Machine-learning estimates, not calculations

{"compound": "CrB(111) on InSe(0001) (P-6m2)", "method": "ML-r²SCAN+rVV10", "remark": "this method failed a lab check: work of separation", "separation work [J/m²]": 0.63}
{"compound": "ZrRu(110) on SrAl4O7(001)", "method": "ML-r²SCAN+rVV10", "remark": "this method failed a lab check: work of separation", "separation work [J/m²]": 2.37}
{"compound": "ScS(100) on PdSb2(110)", "method": "ML-r²SCAN+rVV10", "separation work [J/m²]": 1.28}
{"compound": "CoCr2O4(110) on SiO2(001) (P41212)", "method": "ML-r²SCAN+rVV10", "separation work [J/m²]": 1.93}
{"compound": "tetragonal MoO2(100) on B6O(01-12)", "method": "ML-r²SCAN+rVV10", "remark": "this method failed a lab check: work of separation", "separation work [J/m²]": 3.79}
{"compound": "Fm-3m InTe(100) on Fm-3m Rb2PtCl6(100)", "method": "ML-r²SCAN+rVV10", "remark": "this method failed a lab check: work of separation", "separation work [J/m²]": 0.19}
{"compound": "Cd(0001) on V3B4(001)", "method": "ML-r²SCAN+rVV10", "separation work [J/m²]": 2.39}
{"compound": "Li(110)/Mo2N(101)", "method": "ML-r²SCAN+rVV10", "remark": "this method has passed no lab check, and failed one on pairs that react", "ideal work of separation (W_sep) [J/m²]": 2.51}
{"compound": "PtS2(0001) on Ba4Ta2O9(0001)", "method": "ML-r²SCAN+rVV10", "separation work [J/m²]": 0.32}
{"compound": "NbSi2(10-11) on ZrB2(10-11)", "method": "ML-r²SCAN+rVV10", "separation work [J/m²]": 3.59}
{"compound": "Y5Ge3(10-10) on Mn2Au(103)", "method": "ML-r²SCAN+rVV10", "separation work [J/m²]": 2.39}
{"compound": "HfMo2(111) on InSb(110)", "method": "ML-r²SCAN+rVV10", "remark": "this method failed a lab check: work of separation", "separation work [J/m²]": 2.76}
{"compound": "I41/amd WB(001) on P6/mmm YB2(10-11)", "method": "ML-r²SCAN+rVV10", "separation work [J/m²]": 3.2}
{"compound": "LuPO4(110) on KH(100)", "method": "ML-r²SCAN+rVV10", "separation work [J/m²]": 0.32}
{"compound": "F-43m GaN(110) on R-3m CdCN2(01-12)", "method": "ML-r²SCAN+rVV10", "separation work [J/m²]": 0.89}
{"compound": "Fm-3m Al(111) on Cmcm HfGe2(010)", "method": "ML-r²SCAN+rVV10", "separation work [J/m²]": 2.17}
{"compound": "SiC(100) (F-43m) on RbHoSe2(0001)", "method": "ML-r²SCAN+rVV10", "separation work [J/m²]": 0.34}
{"compound": "Dy(0001) on TiSi2(010) (Cmcm)", "method": "ML-r²SCAN+rVV10", "separation work [J/m²]": 3.48}
{"compound": "Zr9S2(001) on LiTl(100)", "method": "ML-r²SCAN+rVV10", "separation work [J/m²]": 2.41}
{"compound": "Pm-3m YbIn(110) on Fm-3m CeO2(110)", "method": "ML-r²SCAN+rVV10", "remark": "this method failed a lab check: work of separation", "separation work [J/m²]": 2.19}
{"compound": "Fm-3m Pd(110) on R-3m Cs2O(10-14)", "method": "ML-r²SCAN+rVV10", "remark": "this method failed a lab check: work of separation", "separation work [J/m²]": 1.42}
{"compound": "NbIr(101) on TaSi2(10-10)", "method": "ML-r²SCAN+rVV10", "separation work [J/m²]": 4.06}
{"compound": "Fm-3m SnTe(111) on P42/mnm TiO2(100)", "method": "ML-r²SCAN+rVV10", "separation work [J/m²]": 0.41}
{"compound": "ZrSi2(010) on MgTe2O5(001)", "method": "ML-r²SCAN+rVV10", "remark": "this method failed a lab check: work of separation", "separation work [J/m²]": 2.33}